According to ML-r2SCAN+rVV10, C7H18N2 (space group Cmc2_1, #36) has an energy offset between the first and second valence bands of 0.00 eV.